# Neural-network predictions for materials that may not exist (not simulated directly)

[ML-r2SCAN] Si19Y9.1Al6.3Ti5.1O38.7N21.8 glass (remark: a learned potential made the glass): per-atom formation energy = -2.48 eV/atom